| compound | space group | system | functional | percentage of lattice thermal conductivity from wave-like tunnelling |
|---|---|---|---|---|
| BBaF₃O | P2₁/c | temperature: 300 K | ML-r2SCAN | 14.2 |
| CrCuGeO₄ | Imma | temperature: 300 K | ML-r2SCAN | 5.3 |
| KO₆SrTbW | P2₁/c | temperature: 300 K | ML-r²SCAN+U | 20.1 |
| CdAl₂S₄ (cadmium aluminum sulfide) | I-4 | temperature: 300 K | ML-r²SCAN+rVV10 | 1.3 |
| Sr2B2O5 | P-1 | at 300 K | ML-r2SCAN | 13.0 |
| CaU3Fe2Mo2O18 | P21/m | at 300 K | ML-r²SCAN+U | 24.7 |
| Al₂Te₃ (dialuminum tritelluride) | Cc | temperature: 300 K | ML-r²SCAN+rVV10 | 1.3 |
| BrCu₃Se₃Te | R3m | temperature: 300 K | ML-r2SCAN | 11.5 |